Estimated by a model fitted to DFT

GaN, (Be_i–Li_i) defect complex | ML-predicted hybrid DFT (HSE06) (remark: shallow levels aren't counted) | charge-state transition level (3+/+) referenced to the VBM 2.88 eV
ZnO, (C_Zn–N_O) defect complex | ML-estimated hybrid DFT (HSE06) (remark: shallow levels aren't counted) | charge-state transition level (5+/4+) referenced to the VBM 0.24 eV
theta-Al2O3, (Ge_Al–Va_O) defect complex | surrogate hybrid DFT (HSE06) (remark: shallow levels aren't counted) | charge-state transition level (3+/+) referenced to the VBM 1.99 eV
BN [F-43m], S on N's site next to Ta on B's site | ML-predicted hybrid DFT (HSE06) (remark: shallow levels aren't counted) | charge-state transition level (0/-) referenced to the VBM 5.58 eV